Compound  Space group  Case  Theory  Remark  Result
melt-quenched amorphous silicon lanthanum scandium oxynitride (La/(Si+La+Sc) = 0.17, Sc/(Si+La+Sc) = 0.08, N/(N+O) = 0.19)  -  -  ML-r2SCAN  a learned potential made the glass  predicted gap with tail states 3.5 eV
orthorhombic Li4V2O7  No. 19  -  ML-HSE06  -  predicted band gap 5.2 eV
Mg3NbO5  P321  (10-10) surface, from the bulk band edges  ML-r2SCAN  -  ionization potential 3.5 eV
W3Ru/a-ZrO2 interface  -  -  ML-r2SCAN  a learned potential made the glass  unrelaxed work of separation 3.0 J/m²
Ag3Sn/AlGaN2(000-1) Schottky junction  -  -  ML-r2SCAN with HSE06 band edges  this method failed a lab check  electron barrier 2.8 eV
amorphous Sb26Ge15Se40Te19  -  -  ML-r2SCAN  a learned potential made the glass  static dielectric constant 24
amorphous Si60Sc25Sr15 oxide  -  -  ML-r2SCAN  a learned potential made the glass  formation energy -3.2 eV/atom
Sr2Ge2Si  Immm  -  ML-r2SCAN  -  formation energy -0.5 eV per atom
ZnSnP2(110) [I-42d]/LaAlO3(11-20) [R-3c] interface  -  -  ML-r2SCAN+rVV10 with HSE06 band edges  -  valence offset (film less substrate) 3.3 eV
orthorhombic Ga2AlAs3(010)  No. 31  -  ML-RPBE  -  adsorption energy of N by RPBE 1.7 eV
TiVC  P4/nmm  -  ML-r2SCAN, quasi-harmonic to first order  -  mean linear thermal expansion at 300 K by r2SCAN 6 10⁻⁶/K
wurtz-kesterite Li2CoSnS4  -  -  ML-r2SCAN and r2SCAN+rVV10  -  electronic permittivity 5.2
hexagonal PrMn2Si9Ir15  No. 194  -  ML-r2SCAN  -  plasma frequency 2.4 eV
Mg3TiNbN5  P-1  -  ML-DD-r2SCANH with spin-orbit coupling  -  predicted band gap 1.9 eV
cubic Sm4Mg3Cr2  No. 221  -  ML-r2SCAN  -  shear modulus 24 GPa
IrTe2/diamond(111) Schottky junction  -  -  ML-r2SCAN with HSE06 band edges  this method failed a lab check  electron barrier 4.1 eV
monoclinic Pd2TiO6  No. 12  -  ML-HSE06  -  predicted band gap 2.5 eV
crystalline TaWN2 on amorphous HfO2 with 7 O/nm² between them  -  -  ML-r2SCAN  a learned potential made the glass  unrelaxed work of separation 4.3 J/m²
Sr3BiN(100) [Pm-3m]/ZnSiN2(010) [Pna21] interface  -  -  ML-r2SCAN+rVV10 with HSE06 band edges  -  valence offset (film less substrate) 2.7 eV
Ba4Sr2Y3Sb3O18  P1  -  ML-r2SCAN  without LO-TO splitting  highest zone-center phonon frequency 760 cm⁻¹
melt-quenched amorphous Zr0.64Ti0.2La0.16O1.92  -  -  ML-r2SCAN with HSE06's shift  a learned potential made the glass; this method failed a lab check  predicted Tauc gap 4.5 eV
monoclinic Gd5Mo2O12(10-1)  No. 12  from the bulk band edges  ML-r2SCAN  -  ionization potential 4.3 eV
rhombohedral Zr3Cu2Cd7  No. 166  -  ML-r2SCAN  -  formation energy -0.1 eV per atom
BaTiO3(11-20) [R3m]/Ga2AsP(100) [P-4m2] [zincblende (110)] interface  -  -  ML-r2SCAN+rVV10 with HSE06 band edges  -  valence offset (film less substrate) -3.6 eV
tetragonal CuCa(001)  No. 123  -  an ML model of the study of adsorption in HSE06+D4 (starting from r2SCAN's structures)  -  adsorption energy of H by HSE06+D4 -0.6 eV
NaSbO3–LaAlO3 heterointerface, strained to K0.5Na0.5TaO3 (001)  -  -  an ML model of a dielectric-dependent hybrid + spin-orbit coupling  this method failed a lab check  electron barrier from the first layer into the second 3.0 eV
Au(111) [Fm-3m] grown on ScNi2(110) [Fd-3m]  -  -  ML-r2SCAN+rVV10  this method failed a lab check  work of separation 3.5 J/m²
C7H13NO8  P21  -  ML-r2SCAN+rVV10  without LO-TO splitting  highest zone-center phonon frequency 3497 cm⁻¹
orthorhombic SrCdFeAlO5  No. 19  -  ML-r2SCAN+U  -  shear modulus 57 GPa
orthorhombic Pd2RuO5  No. 55  -  ML-r2SCAN+rVV10  -  formation energy -0.8 eV per atom
tetragonal Cu6NbVTe8  No. 111  Ru_V center, growth conditions most conducive to defect formation  ML-r2SCAN+rVV10 with HSE06 band edges  further charges may be stable  formation energy with Fermi level in mid gap 1.0 eV
orthorhombic SrYO(BO3)  No. 38  -  ML-r2SCAN and PBEsol+U  -  static dielectric constant 12